Au(110)/BaCu2Se2(100) interface / ML-r2SCAN+rVV10 with HSE06 band edges (remark: this method failed a lab check) / n-SBH: 1.12 eV
NdSe(100)/B6O(01-12) interface / ML-r2SCAN+rVV10 with HSE06 band edges (remark: this method failed a lab check; 4f levels left out) / n-SBH: 1.33 eV
Hf5Si3(10-10)/ZnSnAs2(101) interface, lattice match 2 / ML-r2SCAN+rVV10 with HSE06 band edges (remark: this method failed a lab check) / n-SBH: 0.34 eV
Nb3S4(11-20)/Li3Sb(111) interface / ML-r2SCAN+rVV10 with HSE06 band edges (remark: this method failed a lab check) / n-SBH: 1.03 eV
PtCoO2(0001)/cubic ZrO2(110) interface / ML-r2SCAN+rVV10 with HSE06 band edges (remark: this method failed a lab check) / n-SBH: 1.75 eV
P-3m1 Ni2In3(10-10) on I-42d AgGaSe2(101) / ML-r2SCAN+rVV10 with HSE06 band edges (remark: this method failed a lab check) / n-SBH: 0.39 eV
V3B4(001)/Si3Ge(110) [diamond structure (100)] interface / ML-r2SCAN+rVV10 with HSE06 band edges (remark: this method failed a lab check) / n-SBH: 0.47 eV
NiTe2(0001)/GaAs(110) interface / ML-r2SCAN+rVV10 with HSE06 band edges (remark: this method failed a lab check) / n-SBH: 0.83 eV